Approximate values from a learned model for materials that may not exist.

With ML-DFT-r2SCAN, we obtain for monoclinic Tl₂Bi₂O₇ (C2) an electron Fröhlich coupling constant of 1.6.

With ML-DFT-r2SCAN, we obtain for Pt2Cu4AuSc3 (P-4m2) a smallest principal Drude plasma energy ħω_p of 3.7 eV.